Machine-learning estimates, not calculations

At the surrogate r²SCAN+rVV10 level, the RbLuS₂(101̄4)/CsO(011) interface shows a work of separation of 0.27 J/m². According to surrogate r²SCAN+rVV10, the Ir(111)/AgLaOS(102) interface (remark: this method failed a lab check: work of separation) has a work of separation of 1.79 J/m². At the surrogate r²SCAN+rVV10 level, Pm-3m YPd3(111) on P63/mmc Be(0001) shows a work of separation of 3.43 J/m². At the surrogate r²SCAN+rVV10 level, the Nb₃Te(110)/Pt₂Ge(101̄0) interface shows a work of separation of 5.26 J/m². According to surrogate r²SCAN+rVV10, the TiSi₂(010) [Cmcm]/hexagonal Co(0001) interface has a work of separation of 4.56 J/m². According to surrogate r²SCAN+rVV10, the Pa(101)/RuAl₂(101) interface (remark: this method failed a lab check: work of separation) has a work of separation of 3.57 J/m². According to surrogate r²SCAN+rVV10, a film of Cu(111) on Na₂O(111) (remark: this method failed a lab check: a work of adhesion's change between two substrates) has a work of separation of 0.6 J/m². According to surrogate r²SCAN+rVV10, the TmAu(100)/Ti₄O₅(100) interface has a work of separation of 2.73 J/m². At the surrogate r²SCAN+rVV10 level, the SrPd₂(100)/Xe(110) interface (remark: this method failed a lab check: work of separation) shows a work of separation of 0.31 J/m². At the surrogate r²SCAN+rVV10 level, the ZrW₂(100)/Ni₃Sn₄(001) interface shows a work of separation of 3.41 J/m². According to surrogate r²SCAN+rVV10, the TmAu(111)/AuSn(101̄1) interface has a work of separation of 2.58 J/m². According to surrogate r²SCAN+rVV10, Fm-3m Li2O(111) on P63/mmc BN(0001) has a work of separation of 0.29 J/m². At the surrogate r²SCAN+rVV10 level, the Pt₃Si(111̄)/Sr(0001) interface shows a work of separation of 2.96 J/m². At the surrogate r²SCAN+rVV10 level, V(110) on YPO4(100) (zircon structure) (remark: this method failed a lab check: a work of adhesion's change between two substrates) shows a work of separation of 1.28 J/m². According to surrogate r²SCAN+rVV10, the TiIr₃(111)/LaRu₂(111) interface has a work of separation of 3.82 J/m². According to surrogate r²SCAN+rVV10, the orthorhombic BaTiO₃(010)/Gd₃BiO₃(100) interface has a work of separation of 1.63 J/m².